Output of a DFT surrogate for possibly hypothetical materials (not simulated directly).

C8H2O3Br2 [P-1, triclinic] was studied in ML-r2SCAN+rVV10 shifted to the HSE06 gap, where its n at 589 nm equals 1.98.
Within ML-r2SCAN shifted to the HSE06 gap, SrAgZr2F11 [I41/a, tetragonal] is found to have a n at 589 nm of 1.59.
Within ML-r2SCAN+U shifted to the HSE06 gap, YGeO3 [Imma, orthorhombic] is found to have a n at 589 nm of 2.11.
RbPaH2Cl8 [P-1] was studied in ML-r2SCAN+rVV10 shifted to the HSE06 gap, where its n at 589 nm equals 1.75.
C18H16MnGd5O4 [P-1, triclinic] was studied in ML-r2SCAN+rVV10 shifted to the HSE06 gap, where its n at 589 nm equals 2.12.
BaAgScF6 [P1, triclinic] was studied in ML-r2SCAN shifted to the HSE06 gap, where its n at 589 nm equals 1.56.
C13H22Br2O2 [P-1, triclinic] was studied in ML-r2SCAN+rVV10 shifted to the HSE06 gap, where its n at 589 nm equals 1.67.
Cu5Bi2O2(NbO4)4 [C2, monoclinic] was studied in ML-r2SCAN+U shifted to the HSE06 gap, where its n at 589 nm equals 2.38.
Within ML-r2SCAN+U+rVV10 shifted to the HSE06 gap, Tl6MgCl8 [Fm-3m] is found to have a n at 589 nm of 2.02.
Within ML-r2SCAN shifted to the HSE06 gap, Rb4BaZrF14 [C2/c, monoclinic] is found to have a n at 589 nm of 1.53.
CsGaPo2 [I4/mcm, tetragonal] was studied in ML-r2SCAN+rVV10 shifted to the HSE06 gap, where its n at 589 nm equals 3.54.
Within ML-r2SCAN shifted to the HSE06 gap, Mg9Zn4Cu27O40 [P-3, trigonal] is found to have a n at 589 nm of 2.37.
Within ML-r2SCAN+U shifted to the HSE06 gap, Ba2Ti3W(AsO4)6 [R3, rhombohedral] is found to have a n at 589 nm of 1.99.
Within ML-r2SCAN+rVV10 shifted to the HSE06 gap, C6H10CdN8O6 [P-1, triclinic] is found to have a n at 589 nm of 1.76.
GdRhCl6 [C2, monoclinic] was studied in ML-r2SCAN+rVV10 shifted to the HSE06 gap, where its n at 589 nm equals 2.05.
BaTh(NbO4)2 [C2/c, monoclinic] was studied in ML-r2SCAN shifted to the HSE06 gap, where its n at 589 nm equals 2.11.